Surrogate-model predictions

According to ML-r2SCAN+rVV10, Sr2SnS4(100) on top of titanium dioxide (101) [I4_1/amd] has an ideal work of separation (W_sep) of 0.63 J/m2.
At the ML-r2SCAN+rVV10 level, scandium trialuminide (110) on top of zinc germanium arsenide (101) (remark: this method failed a lab check: work of separation) shows an ideal work of separation (W_sep) of 1.58 J/m2.
At the ML-r2SCAN+rVV10 level, tantalum tetratelluride (110) on top of VRh3(110) shows an ideal work of separation (W_sep) of 2.67 J/m2.
According to ML-r2SCAN+rVV10, Cmc21 MoP2(010) on Immm Nb3B4(101) has an ideal work of separation (W_sep) of 3.24 J/m2.
According to ML-r2SCAN+rVV10, Fd-3m Ge(110) on P63/mmc TlInS2(0001) has an ideal work of separation (W_sep) of 0.69 J/m2.
At the ML-r2SCAN+rVV10 level, LaPb3(100) on top of zinc germanium phosphide (100) (remark: this method failed a lab check: work of separation) shows an ideal work of separation (W_sep) of 1.35 J/m2.
At the ML-r2SCAN+rVV10 level, palladium(110) on top of K2PtS2(001) (remark: this method failed a lab check: work of separation) shows an ideal work of separation (W_sep) of 0.72 J/m2.
According to ML-r2SCAN+rVV10, Ta3AlC2(0001) on top of Ba4Ta2O9(0001) (remark: this method failed a lab check: work of separation) has an ideal work of separation (W_sep) of 0.67 J/m2.
At the ML-r2SCAN+rVV10 level, Pm-3m ThRh3(110) on Fd-3m ZrMo2(100) shows an ideal work of separation (W_sep) of 5.23 J/m2.
At the ML-r2SCAN+rVV10 level, Cr3C(010) on top of TiIr3(100) shows an ideal work of separation (W_sep) of 6.53 J/m2.
According to ML-r2SCAN+rVV10, magnesium antimonide (10-11) on top of RbLaS2(10-14) has an ideal work of separation (W_sep) of 0.69 J/m2.
According to ML-r2SCAN+rVV10, Fd-3m Ge(111) on P4mm PbTiO3(100) has an ideal work of separation (W_sep) of 0.93 J/m2.
At the ML-r2SCAN+rVV10 level, iridium(001)/CrB-structured tantalum monoboride (101) (remark: this method has passed no lab check, and failed one on pairs that react) shows a separation work of 5.18 J/m2.
At the ML-r2SCAN+rVV10 level, Ta3AlC2(0001) on top of potassium oxide (111) (remark: this method failed a lab check: work of separation) shows an ideal work of separation (W_sep) of 0.86 J/m2.
According to ML-r2SCAN+rVV10, titanium trialuminide (001) on top of lead iodide (0001) (remark: this method failed a lab check: work of separation) has an ideal work of separation (W_sep) of 0.76 J/m2.
According to ML-r2SCAN+rVV10, cesium hexafluorogermanate (111) on top of zirconium disulfide (0001) has an ideal work of separation (W_sep) of 0.18 J/m2.
According to ML-r2SCAN+rVV10, hexagonal niobium nitride (10-12) on top of strontium disulfide (112) (remark: this method failed a lab check: work of separation) has an ideal work of separation (W_sep) of 3.89 J/m2.
At the ML-r2SCAN+rVV10 level, magnesium germanium phosphide (001) on top of calcium monophosphide (10-10) shows an ideal work of separation (W_sep) of 1.52 J/m2.
At the ML-r2SCAN+rVV10 level, Pnma Ni2Si(100) on R-3 Pd20Te7(11-20) shows an ideal work of separation (W_sep) of 3.03 J/m2.
According to ML-r2SCAN+rVV10, Pm-3m Ti3AlN(100) on Pm-3m TmMg(100) has an ideal work of separation (W_sep) of 2.53 J/m2.
According to ML-r2SCAN+rVV10, strontium zinc oxide (001) on top of trigonal germanium dioxide (10-10) has an ideal work of separation (W_sep) of 2.73 J/m2.
According to ML-r2SCAN+rVV10, Sr2In2O5(100) on top of barium stannate (110) has an ideal work of separation (W_sep) of 2.08 J/m2.
According to ML-r2SCAN+rVV10, barium dititanate (10-1) on top of RbYS2(10-14) has an ideal work of separation (W_sep) of 1.16 J/m2.
At the ML-r2SCAN+rVV10 level, niobium phosphide (101) on top of gallium selenide (0001) [P6_3/mmc] (remark: this method failed a lab check: work of separation) shows an ideal work of separation (W_sep) of 0.39 J/m2.
According to ML-r2SCAN+rVV10, Te4O9(0001) on top of thallium bismuth telluride (0001) has an ideal work of separation (W_sep) of 0.38 J/m2.
At the ML-r2SCAN+rVV10 level, molybdenum(110) on top of BaZrN2(001) (remark: this method failed a lab check: work of separation) shows an ideal work of separation (W_sep) of 0.94 J/m2.
According to ML-r2SCAN+rVV10, P-43m Cu3TaS4(100) on P42/mmc PtS(101) has an ideal work of separation (W_sep) of 0.61 J/m2.
According to ML-r2SCAN+rVV10, rock-salt niobium nitride (100) on top of Sr2ZnN2(001) (remark: this method failed a lab check: work of separation) has an ideal work of separation (W_sep) of 1.03 J/m2.
At the ML-r2SCAN+rVV10 level, rhenium(10-10) on top of titanium monoxide (001) shows an ideal work of separation (W_sep) of 3.59 J/m2.
According to ML-r2SCAN+rVV10, TbZn(110) on top of aluminum fluoride (11-20) (remark: this method failed a lab check: work of separation) has an ideal work of separation (W_sep) of 1.29 J/m2.
According to ML-r2SCAN+rVV10, SmRh(111) on top of yttrium oxyfluoride (0001) (remark: this method failed a lab check: work of separation) has an ideal work of separation (W_sep) of 0.84 J/m2.
According to ML-r2SCAN+rVV10, Sr(001) on Si-ended Mo3Si(110) (A15 structure) (remark: this method has passed no lab check, and failed one on pairs that react) has a separation work of 2.06 J/m2.